The numbers that follow are not calculations or measurements: all are machine-learned estimates of what the specified method would give. Some random noise has been added.

The ML-predicted r2SCAN functional places the interfacial segregation energy for substitutional P at the buried interface of HfB2-covered Si(001) (remark: an idealized interface) at -1.1 eV.
The entry for an interface between Cr3Ga and Si(001) containing the N interstitial (remark: an idealized interface) records the ML-predicted r2SCAN segregation energy (negative when the best interface site is more stable than a site inside the semiconductor) as -1.44 eV.
The entry for the Co_Ge substitutional defect as a nearest neighbour of substitutional Cd on the Ge site in Ge records the ML-predicted HSE06 defect binding energy (pair and separate parts all uncharged, positive means bound) as 0.2 eV.
Next is the nearest-neighbour pair of Mn occupying one In site and one Ru atom in an interstitial position in In0.5Ga0.5As, with In and Ga in alternate (001) planes (the real alloy is mostly random), where ML-predicted HSE06 puts the pair binding energy (energy of the isolated neutral defects minus that of the neutral pair) at 0.9 eV.
If you need the neutral complex binding energy for silicon with Br on the Si sublattice sitting right next to the C_Si substitutional defect, ML-predicted HSE06 gives about 1.2 eV.
The predicted relaxed work of separation for an overlayer of In(101) on ZrSi2(001) (C49 structure) with 12.8 H atoms per square nanometre at the buried interface (remark: this method has passed no lab check, and failed one on pairs that react), using ML-predicted r2SCAN+rVV10, is 0.6 J/m2.
The ML-predicted HSE06 functional places the pairwise binding energy for CaF2 (Fm-3m) containing substitutional Ru on the Ca site and a single Cu interstitial as nearest neighbours (remark: all defects neutral) at about 1.2 eV.
ML-predicted HSE06 puts the binding energy (energy released when two neutral defects form a neutral pair) for Sc occupying one Si site and a single Mg atom replacing Si side by side in SiGe, ordered as zinc blende (the real alloy is random) at about 0.15 eV.
